Surrogate-model predictions

At the ML-estimated r2SCAN+rVV10 level, F-43m CdTe(100) on Cmce KO(010) shows a W_sep of 0.69 J m-2.

According to ML-estimated r2SCAN+rVV10, Pm-3m ScPt(110) on Pna21 BiInO3(100) (remark: this method failed a lab check: work of separation) has a W_sep of 2.43 J m-2.

According to ML-estimated r2SCAN+rVV10, Tl(0001) on Li3PO4(010) (lithiophosphate structure) (remark: this method failed a lab check: a work of adhesion's change between two substrates) has a W_sep of 0.36 J m-2.

According to ML-estimated r2SCAN+rVV10, Fm-3m PtIn2(111) on P21 Te2O5(100) (remark: this method failed a lab check: work of separation) has a W_sep of 1.91 J m-2.